compound & symmetry & case & functional & remark & result \\
\hline
V$_{2}$Se$_{5}$ (2L) & - & - & ML-r2SCAN+rVV10 & this method failed a lab check & energy per unit area required to separate the layers 0.337 J/m² \\
NiW on a-SiO$_{2}$ & - & - & ML-r2SCAN meta-GGA & a learned potential made the glass; this method failed a lab check & metal gate effective work function 4.30 eV \\
Fr$_{3}$Sr$_{2}$Ca$_{2}$Bi$_{3}$F$_{20}$(010) surface & Cmmm & - & ML-r2SCAN meta-GGA & - & VBM depth below vacuum 6.35 eV \\
Ti$_{10}$Bi$_{3}$In$_{3}$ & P$\bar{6}$2m & - & ML-r2SCAN meta-GGA & - & plasma frequency 1.71 eV \\
Mn impurity in Mo at T = 600 K & - & - & ML-r2SCAN meta-GGA & - & Gibbs free energy of grain boundary segregation -0.39 eV \\
amorphous Zr0.6Si0.4O1.71N0.19 on GaN & - & - & ML-r2SCAN with hybrid band edges & a learned potential made the glass; this method failed a lab check & ΔE$_{c}$ (Zr$_{0.6}$Si$_{0.4}$O$_{1.71}$N$_{0.19}$ minus GaN) 1.96 eV \\
Ta2Nb8Rh & C2/m & (001) surface & ML-r2SCAN meta-GGA & - & workfunction 3.88 eV \\
BaRhO(BO$_{3}$) & Pnma & Ba–Rh antisite pair, charge: 0 & ML-r2SCAN meta-GGA & - & defect formation energy E$_{form}$ of a closely spaced antisite pair 5.16 eV \\
BiBr$_{2}$ (2L) & - & - & ML-r2SCAN+rVV10 & this method failed a lab check & energy per unit area required to separate the layers 0.189 J/m² \\
Y$_{4}$ZnAlSi$_{4}$(310) surface & P4/m & - & ML-r2SCAN meta-GGA & - & workfunction 3.70 eV \\
Ga2Se3 & Cc & Mo on Ga's site & ML-HSE06 hybrid DFT & further charges may be stable & (+/0) charge transition level above the VBM 0.50 eV \\
MgCSCl$_{7}$(001) surface & Pmmn & - & ML-r2SCAN+rVV10 & - & VBM depth below vacuum 7.21 eV \\
crystalline Nb$_{3}$Ru on a-HfO$_{2}$, with 2 interfacial O atoms per nm² & - & - & ML-r2SCAN meta-GGA & a learned potential made the glass; this method failed a lab check & metal gate effective work function 3.97 eV \\
Ca$_{4}$Bi$_{2}$O$_{9}$ & P$\bar{1}$ & - & ML-r2SCAN meta-GGA & - & static ε$_{r}$ 15.7 \\
film of ScAs(100) (Fm$\bar{3}$m) on NaYS$_{2}$(0001) (R$\bar{3}$m), coincidence cell 3 & - & - & ML-r2SCAN+rVV10 & this method failed a lab check & work per unit area to separate the interface into two free surfaces 0.33 J/m² \\
Ho$_{5}$Zr$_{3}$ & P6$_{3}$/mcm & - & ML-r2SCAN+rVV10 & - & plasma frequency 2.12 eV \\